Si0.83Sr0.13Al0.04OxNy glass (N/(N+O) = 0.23) / ML-DFT (r2SCAN) (remark: a learned potential made the glass) / energy of formation (E_form): -2.49 eV per atom
Si0.96Mg0.04O1.96 glass / ML-DFT (r2SCAN) (remark: a learned potential made the glass) / energy of formation (E_form): -2.92 eV per atom
La0.51Si0.49OxNy glass (N/(N+O) = 0.16) / ML-DFT (r2SCAN) (remark: a learned potential made the glass) / energy of formation (E_form): -3.06 eV per atom
Al2O3-Y2O3-SiO2 glass (37.4 mol% SiO2 and 22.8 mol% Y2O3, balance Al2O3) / ML-DFT (r2SCAN) (remark: a learned potential made the glass) / energy of formation (E_form): -3.28 eV per atom
amorphous Al95Y5 oxynitride with 13% N / ML-DFT (r2SCAN) (remark: a learned potential made the glass) / energy of formation (E_form): -2.86 eV per atom
SiO2-Ta2O5 glass (28.2 mol% Ta2O5, balance SiO2) / ML-DFT (r2SCAN) (remark: a learned potential made the glass) / energy of formation (E_form): -2.92 eV per atom
As36Se42Si10Te12 glass / ML-r2SCAN+D3 (remark: a learned potential made the glass) / energy of formation (E_form): -0.08 eV per atom
Si0.61Y0.25Al0.1Ta0.04OxNy glass (N/(N+O) = 0.16) / ML-DFT (r2SCAN) (remark: a learned potential made the glass) / energy of formation (E_form): -2.82 eV per atom
Si0.83Y0.17OxNy glass (N/(N+O) = 0.09) / ML-DFT (r2SCAN) (remark: a learned potential made the glass) / energy of formation (E_form): -2.85 eV per atom
amorphous Al58Sb42 oxide / ML-DFT (r2SCAN) (remark: a learned potential made the glass) / energy of formation (E_form): -2.50 eV per atom
As8Ga17S23Te52 glass / ML-r2SCAN+D3 (remark: a learned potential made the glass) / energy of formation (E_form): -0.19 eV per atom
Pu21Sb12Se67 glass / ML-r2SCAN+D3 (remark: a learned potential made the glass) / energy of formation (E_form): -0.77 eV per atom
SiO2-La2O3-Sc2O3 glass (20.3 mol% La2O3 and 14.9 mol% Sc2O3, balance SiO2) / ML-DFT (r2SCAN) (remark: a learned potential made the glass) / energy of formation (E_form): -3.37 eV per atom
MgO-SiO2-SrO glass (32 mol% SiO2 and 9 mol% SrO, balance MgO) / ML-DFT (r2SCAN) (remark: a learned potential made the glass) / energy of formation (E_form): -2.97 eV per atom
Si0.82Ti0.18O2 glass / ML-DFT (r2SCAN) (remark: a learned potential made the glass) / energy of formation (E_form): -2.94 eV per atom
Ge8S11Sb16Te65 glass / ML-r2SCAN+D3 (remark: a learned potential made the glass) / energy of formation (E_form): 0.01 eV per atom
Te0.79La0.21OxNy glass (N/(N+O) = 0.38) / ML-DFT (r2SCAN) (remark: a learned potential made the glass) / energy of formation (E_form): -1.34 eV per atom
Si0.52Sc0.22Ta0.21Al0.05OxNy glass (N/(N+O) = 0.23) / ML-DFT (r2SCAN) (remark: a learned potential made the glass) / energy of formation (E_form): -2.60 eV per atom
TiO2-SiO2-SrO glass (31 mol% SiO2 and 22 mol% SrO, balance TiO2) / ML-DFT (r2SCAN) (remark: a learned potential made the glass) / energy of formation (E_form): -3.10 eV per atom
amorphous Al57Sc18Si18Sr7 oxide / ML-DFT (r2SCAN) (remark: a learned potential made the glass) / energy of formation (E_form): -3.22 eV per atom
Al2O3-La2O3-TiO2 glass (30.5 mol% La2O3 and 9.5 mol% TiO2, balance Al2O3) / ML-DFT (r2SCAN) (remark: a learned potential made the glass) / energy of formation (E_form): -3.34 eV per atom
Si0.86Ta0.11Y0.03OxNy glass (N/(N+O) = 0.31) / ML-DFT (r2SCAN) (remark: a learned potential made the glass) / energy of formation (E_form): -2.25 eV per atom
Ge15Sb24Si19Te42 glass / ML-r2SCAN+D3 (remark: a learned potential made the glass) / energy of formation (E_form): 0.07 eV per atom
amorphous Si58Al42 oxide / ML-DFT (r2SCAN) (remark: a learned potential made the glass) / energy of formation (E_form): -2.97 eV per atom
Si0.83Y0.13Ti0.04OxNy glass (N/(N+O) = 0.37) / ML-DFT (r2SCAN) (remark: a learned potential made the glass) / energy of formation (E_form): -2.27 eV per atom
Si0.89Y0.11OxNy glass (N/(N+O) = 0.4) / ML-DFT (r2SCAN) (remark: a learned potential made the glass) / energy of formation (E_form): -2.16 eV per atom
SrO-SiO2-TiO2 glass (35 mol% SiO2 and 4 mol% TiO2, balance SrO) / ML-DFT (r2SCAN) (remark: a learned potential made the glass) / energy of formation (E_form): -3.20 eV per atom
amorphous Si78Mg22 oxynitride with 8% N / ML-DFT (r2SCAN) (remark: a learned potential made the glass) / energy of formation (E_form): -2.73 eV per atom
amorphous Sb78Y22 oxide / ML-DFT (r2SCAN) (remark: a learned potential made the glass) / energy of formation (E_form): -2.13 eV per atom
amorphous Si56La37Mg7 oxide / ML-DFT (r2SCAN) (remark: a learned potential made the glass) / energy of formation (E_form): -3.26 eV per atom
amorphous Si55Ta25Y20 oxynitride with 34% N / ML-DFT (r2SCAN) (remark: a learned potential made the glass) / energy of formation (E_form): -2.39 eV per atom
Ge0.84Al0.16O1.92 glass / ML-DFT (r2SCAN) (remark: a learned potential made the glass) / energy of formation (E_form): -2.24 eV per atom